Learned estimates of DFT results for possibly hypothetical materials

When the magnesium gold arsenide Mg4Au7As6 (Pca2_1, #29) is calculated with ML-PBEsol with spin–orbit coupling, the electrical resistivity at 300 K is 87 micro-ohm cm.